# Machine-learning estimates for real and hypothetical materials (not first-principles results)

When Pd₈Mg₃Ca₁₈Ba₅ in P4/mmm is calculated with ML-r2SCAN meta-GGA, the average elastic wave velocity vm is 2.1 km s⁻¹. When Cu₂CoZnBa₁₂ in P-4m2 is calculated with ML-r2SCAN meta-GGA, the average elastic wave velocity vm is 1.4 km s⁻¹. We ran ML-r2SCAN meta-GGA on Zn₂Mg₂Sr in I4/mmm and found that its average elastic wave velocity vm is 2.5 km s⁻¹. We ran ML-r2SCAN meta-GGA on Cu₁₇Ga₇Zn₅Ta₇ in Pmn2₁ and found that its average elastic wave velocity vm is 2.9 km s⁻¹.